{"formula": "Ga(010) on B-ended ScB2(11−21) (aluminium diboride structure)", "xc": "ML-r2SCAN+rVV10", "remark": "this method failed a lab check", "interfacial cleavage energy [J m-2]": 2.6}
{"formula": "film of P6_3/mmc Ti3AlC2(0001) on P6_3/mmc MgMoN2(10-10)", "xc": "ML-r2SCAN+rVV10 with HSE06 band edges", "remark": "this method failed a lab check", "electron injection barrier [eV]": 1.5}
{"formula": "ScGeTe3", "sg": "No. 14", "case": "vacant Ge site", "xc": "ML-r2SCAN with HSE06 band edges", "remark": "further charges may be stable", "E(+/0) - E_VBM [eV]": 0.4}
{"formula": "Na3SF", "sg": "No. 62", "case": "vacant F site", "xc": "ML-DD-RSH-CAM", "remark": "further charges may be stable", "E(+/0) - E_VBM [eV]": 3.4}
{"formula": "ordered LaIn0.5Al0.5", "sg": "No. 63", "xc": "ML-r²SCAN", "Drude plasma energy ħΩ_p [eV]": 2.3}
{"formula": "LaScO3/Ba0.5Ca0.5Hf0.25Sn0.75O3 on NdGaO3(001)", "xc": "an ML model of a dielectric-dependent hybrid with spin–orbit coupling", "remark": "this method failed a lab check", "CBO (Ba0.5Ca0.5Hf0.25Sn0.75O3 relative to LaScO3) [eV]": -1.6}
{"formula": "WSe2 monolayer covered by Al0.7Lu0.3O1.2N0.3", "xc": "ML-r2SCAN with hybrid band edges", "remark": "a learned potential made the glass; this method failed a lab check", "CBO (Al0.7Lu0.3O1.2N0.3 relative to WSe2) [eV]": 1.7}
{"formula": "Hf(0001) on BaSO4(100) (baryte structure)", "xc": "ML-r2SCAN+rVV10", "remark": "this method failed a lab check", "interfacial cleavage energy [J m-2]": 1.1}
{"formula": "amorphous Ge5Ga7As28Te60", "xc": "ML-r2SCAN+D3", "remark": "a learned potential made the glass", "formation energy [eV atom⁻¹]": 0.0}
{"formula": "4H-SiC covered by Mg0.5Ti0.5O1.29N0.14", "xc": "ML-r2SCAN with hybrid band edges", "remark": "a learned potential made the glass; this method failed a lab check", "CBO (Mg0.5Ti0.5O1.29N0.14 relative to 4H-SiC) [eV]": -0.3}
{"formula": "Li2NbO3", "sg": "No. 12", "xc": "ML-r²SCAN", "valence-band hole effective mass [mₑ]": 2.9}
{"formula": "Mo2B on GaSb(001)", "xc": "ML-r²SCAN", "interfacial energy [J m-2]": 1.5}
{"formula": "Ta0.77Ba0.23Ox glass", "xc": "ML-r2SCAN with HSE06's shift", "remark": "a learned potential made the glass; this method failed a lab check", "estimated optical band gap (Tauc) [eV]": 4.8}
{"formula": "GeTeAs2Se2", "sg": "P2", "case": "Sb on Ge's site", "xc": "ML-HSE06", "remark": "further charges may be stable", "acceptor ionization energy (0/−) [eV]": 0.9}
{"formula": "amorphous In62Ni38 oxynitride with 24% N", "xc": "ML-r²SCAN", "remark": "a learned potential made the glass", "static relative permittivity": 18}
{"formula": "Cu2RhSiBi2As2", "sg": "No. 1", "xc": "ML-HSE06", "estimated band gap [eV]": 0.0}
{"formula": "Pnma BaH2(001) on P-4m2 InGaSb2(100) [zincblende (110)]", "xc": "ML-r2SCAN+rVV10 with HSE06 band edges", "VBO (BaH2 relative to InGaSb2) [eV]": -2.2}
{"formula": "NaFeCuSbS", "sg": "No. 156", "xc": "ML-r²SCAN", "compression modulus [GPa]": 48}
{"formula": "silicon aluminum oxynitride glass (Si0.69Al0.31O1.388N0.305)", "xc": "an ML model of a learned potential", "volumetric mass density [g/cc]": 2.5}
{"formula": "Ni3CdB2", "sg": "No. 37", "xc": "ML-PBEsol", "compression modulus [GPa]": 198}
{"formula": "CdS0.75Te0.25/In0.6875Ga0.3125As on GaAs(001)", "xc": "ML-HSE06 with spin–orbit coupling", "remark": "this method failed a lab check", "CBO (In0.6875Ga0.3125As relative to CdS0.75Te0.25) [eV]": -0.1}
{"formula": "Ba0.5Sr0.5Zr0.25Hf0.75O3/SrSnO3 heterojunction, strained to LaScO3 (001)", "xc": "an ML model of a dielectric-dependent hybrid with spin–orbit coupling", "remark": "this method failed a lab check", "CBO (SrSnO3 relative to Ba0.5Sr0.5Zr0.25Hf0.75O3) [eV]": -1.8}
{"formula": "Ti5AuIn3", "sg": "No. 46", "xc": "ML-r²SCAN", "estimated band gap [eV]": 0.0}
{"formula": "vanadyl arsenate (VO(AsO4))", "sg": "No. 2", "xc": "ML-r²SCAN", "shear modulus [GPa]": 41}
{"formula": "Li6FeH8", "sg": "No. 225", "xc": "ML-r²SCAN", "remark": "without LO-TO splitting", "highest Γ-point phonon frequency [cm-1]": 1499}
{"formula": "NiGa2Te4", "sg": "P-3m1", "xc": "ML-r2SCAN+rVV10", "compression modulus [GPa]": 33}
{"formula": "HfZrCu2Si4", "sg": "P4mm", "xc": "ML-r²SCAN", "compression modulus [GPa]": 140}
{"formula": "Pt(001) on VB(101) (CrB structure)", "xc": "ML-r2SCAN+rVV10", "remark": "this method failed a lab check", "interfacial cleavage energy [J m-2]": 4.9}
{"formula": "Zr0.52Sr0.43Hf0.05Ox glass", "xc": "ML-r2SCAN with HSE06's shift", "remark": "a learned potential made the glass; this method failed a lab check", "estimated optical band gap (Tauc) [eV]": 5.3}
{"formula": "LaTeO4", "sg": "No. 22", "xc": "ML-r2SCAN and HSE06", "static dielectric constant ε_0": 17}
{"formula": "Er3Mn3Cd3O13", "sg": "No. 164", "xc": "ML-r2SCAN+U", "remark": "4f levels left out", "estimated band gap [eV]": 0.2}
{"formula": "Sc4Ge2O7Se3", "sg": "No. 141", "case": "antisite Se on the Ge sublattice, Δμ at the growth limit of lowest defect ΔH_f", "xc": "ML-r2SCAN with HSE06 band edges", "remark": "further charges may be stable", "defect formation energy with E_F halfway between the VBM and CBM [eV]": 3.9}